Estimated by a model fitted to DFT

When the Si_Ga-Cl_i pair in monoclinic Ga2O3 is calculated with surrogate HSE06, the binding energy of the pair in charge state +2 is -0.39 eV. When a nearest-neighbor pair of a Ni interstitial and Ge at an O site in alpha-quartz GeO2 (space group P3121) is calculated with surrogate HSE06, the reaction energy gain for Ge_O(-2) + Ni_i(0) → Ge_O–Ni_i(-2) is 1.36 eV.